Machine-learning estimates for possibly hypothetical materials:

ML-r²SCAN+rVV10 gives bilayer SnCPH3O3 (remark: this method failed a lab check) an interlayer separation energy of 0.205 J/m². ML-r²SCAN+rVV10 gives amorphous SiB:H (11 at.% Si, 70 at.% B and 19 at.% H, 1.875 g/cm3) (remark: a learned potential made the glass) a ΔE_form of 0.18 eV per atom.